Estimates for ideal, clean interfaces

Task: estimate the ML-estimated r2SCAN+rVV10 result for InSe(0001) [P63/mmc] with a MgMoO4(110) [C2/m] overlayer.
Answer: work of separation 0.2 J/m²

Task: estimate the ML-estimated r2SCAN+rVV10 result for BaTiO3(100) [P4mm] with an AuZn(110) [Pm-3m] overlayer (remark: this method failed a lab check: work of separation).
Answer: work of separation 1.1 J/m²

Q: What does ML-estimated r2SCAN+rVV10 give for P63/mmc Nb2GaC(0001) on I41/amd YSi2(001)?
A: The work of separation is 4.2 J/m².

Task: estimate the ML-estimated r2SCAN+rVV10 result for GaP(111)B [F-43m] with a MgPd(111) [Pm-3m] overlayer (remark: this method failed a lab check: work of separation).
Answer: work of separation 2.4 J/m²

Q: What does ML-estimated r2SCAN+rVV10 give for GaSe(0001) [P-6m2] with a Ti(0001) [P63/mmc] overlayer (remark: this method failed a lab check: work of separation)?
A: The work of separation is 1.8 J/m².

Q: What does ML-estimated r2SCAN+rVV10 give for Pm-3n Nb3Au(110) on Cmc21 Ge2ON2(110) (remark: this method failed a lab check: work of separation)?
A: The work of separation is 3.5 J/m².

Task: estimate the ML-estimated r2SCAN+rVV10 result for ScAlO3(100) [Pnma] with a Ti3AlN(110) [Pm-3m] overlayer (remark: this method failed a lab check: work of separation).
Answer: work of separation 2.6 J/m²

Task: estimate the ML-estimated r2SCAN+rVV10 result for Pm-3m Fe4N(111) on P6/mmm LaZn5(0001).
Answer: work of separation 3.5 J/m²

Q: What does ML-estimated r2SCAN+rVV10 give for K(110) on ThO2(110) (fluorite structure) (remark: this method failed a lab check: a work of adhesion's change between two substrates)?
A: The work of separation is 0.5 J/m².

Q: What does ML-estimated r2SCAN+rVV10 give for Pmmn CuTe(001) on Pmc21 ScAlN2(010) [wurtzite (10-10)] (remark: this method failed a lab check: work of separation)?
A: The work of separation is 0.7 J/m².

Q: What does ML-estimated r2SCAN+rVV10 give for RuSb2(010) [Pnnm] with a ScB2(10-11) [P6/mmm] overlayer (remark: this method failed a lab check: work of separation)?
A: The work of separation is 2 J/m².

Q: What does ML-estimated r2SCAN+rVV10 give for Ta2AlC(0001) [P63/mmc] with a Co(10-10) [P63/mmc] overlayer?
A: The work of separation is 5 J/m².

Q: What does ML-estimated r2SCAN+rVV10 give for C2/m Nb6C5(11-1) on Pm-3m TiRu(100)?
A: The work of separation is 4.5 J/m².

Task: estimate the ML-estimated r2SCAN+rVV10 result for P4/mmm TaRu(101) on P4/mmm BaNb4O6(001).
Answer: work of separation 2.6 J/m²

Task: estimate the ML-estimated r2SCAN+rVV10 result for Bi2OS2(001) [P4/nmm] with a PbTiO3(100) [P4mm] overlayer.
Answer: work of separation 1.2 J/m²

Task: estimate the ML-estimated r2SCAN+rVV10 result for HoTe(100) [Fm-3m] with a PtSi(011) [Pnma] overlayer.
Answer: work of separation 1.7 J/m²

Task: estimate the ML-estimated r2SCAN+rVV10 result for Fm-3m GeTe(100) on F-43m GaSb(110).
Answer: work of separation 0.6 J/m²

Q: What does ML-estimated r2SCAN+rVV10 give for Pnma TlF3(010) on Fm-3m NiO(100)?
A: The work of separation is 1.5 J/m².

Task: estimate the ML-estimated r2SCAN+rVV10 result for YGe3(010) [Cmcm] with a NdMg2(100) [Fd-3m] overlayer.
Answer: work of separation 2.7 J/m²

Task: estimate the ML-estimated r2SCAN+rVV10 result for Pd2B(110) [Pnnm] with a Hf5Ge3(10-11) [P63/mcm] overlayer.
Answer: work of separation 3.7 J/m²

Task: estimate the ML-estimated r2SCAN+rVV10 result for RbBr(100) [Fm-3m] with a LiCl(100) [Fm-3m] overlayer.
Answer: work of separation 0.3 J/m²

Task: estimate the ML-estimated r2SCAN+rVV10 result for CoF2(100) [P42/mnm] with a Ba2MgWO6(110) [Fm-3m] overlayer.
Answer: work of separation 1.6 J/m²

Task: estimate the ML-estimated r2SCAN+rVV10 result for LaRh(010) [Cmcm] with a WP2(010) [Cmc21] overlayer.
Answer: work of separation 2.4 J/m²

Q: What does ML-estimated r2SCAN+rVV10 give for NdCd(110) [Pm-3m] with a Bi4Se3(0001) [R-3m] overlayer?
A: The work of separation is 1.7 J/m².